Gd6 O12 Pu1 (#148); ML-r2SCAN meta-GGA; distance to the next valence band of its spin 0.566 eV